Surrogate-model predictions

With estimated r2SCAN+rVV10, we obtain for cubic LaTe(100)/orthorhombic Ta$_5$B$_6$(010) a work of separation of 2.43 J/m2. With estimated r2SCAN+rVV10, we obtain for monoclinic Co$_2$Al$_9$(001)/cubic CsF(110) (remark: this method failed a lab check: work of separation) a work of separation of 0.81 J/m2. Calculations on hexagonal ScAl$_3$C$_3$(0001)/TiO$_2$(110) (P4$_2$/mnm) with estimated r2SCAN+rVV10 yield a work of separation of 2.11 J/m2. Calculations on MAX-phase Zr$_2$InN(0001)/orthorhombic Ca$_3$GeO(110) with estimated r2SCAN+rVV10 (remark: this method failed a lab check: work of separation) yield a work of separation of 1.89 J/m2. With estimated r2SCAN+rVV10, we obtain for monoclinic TaAs$_2$(10$\bar{1}$)/body-centered cubic Li(111) a work of separation of 2.08 J/m2. With estimated r2SCAN+rVV10, we obtain for P3221 SiO2(10-10) on R-3c GaF3(01-12) a work of separation of 3.13 J/m2. With estimated r2SCAN+rVV10, we obtain for hexagonal WN(0001)/hexagonal Re(0001) a work of separation of 7.96 J/m2. With estimated r2SCAN+rVV10, we obtain for Pm-3m TmTl(110) on P2/c ScTaO4(010) (remark: this method failed a lab check: work of separation) a work of separation of 1.61 J/m2.